Surrogate-model predictions

* Cu3Au-type HfIr3(110) grown on hexagonal Nb2GaC(0001): estimated r2SCAN+rVV10 separation work 6.28 J m⁻²
* I-42m Cu2ZnGeS4(001) on Fm-3m BaSe(100): estimated r2SCAN+rVV10 separation work 0.65 J m⁻²
* hexagonal Hf(10-11) grown on cubic FeRh(100): estimated r2SCAN+rVV10 separation work 4.41 J m⁻²
* cubic ThN(100) grown on orthorhombic CaSnO3(010): estimated r2SCAN+rVV10 (remark: this method failed a lab check: work of separation) separation work 3.39 J m⁻²
* tetragonal Sn(100) grown on half-Heusler TaRuSb(110): estimated r2SCAN+rVV10 (remark: this method failed a lab check: work of separation) separation work 1.97 J m⁻²
* orthorhombic Rh2O3(100) grown on orthorhombic ScAlN2(010) [wurtzite (10-10)]: estimated r2SCAN+rVV10 separation work 2.82 J m⁻²
* cubic GeTe(100) grown on tetragonal AgIn5Se8(001): estimated r2SCAN+rVV10 separation work 0.43 J m⁻²
* B2 NdCd(110) grown on CsCl-type PrMg(100): estimated r2SCAN+rVV10 separation work 1.87 J m⁻²
* tetragonal Ta2Si(101) grown on tetragonal TiAl3(001): estimated r2SCAN+rVV10 separation work 3.8 J m⁻²
* L12-ordered CuAu3(110) grown on cubic TaN(100): estimated r2SCAN+rVV10 separation work 1.96 J m⁻²
* Ni(001) coating on Si-ended La2SiO5(010): estimated r2SCAN+rVV10 (remark: this method failed a lab check: a work of adhesion's change between two substrates) ideal work of separation (W_sep) 1.18 J m⁻²
* hexagonal Tm(0001) grown on orthorhombic V2B3(111): estimated r2SCAN+rVV10 separation work 3.89 J m⁻²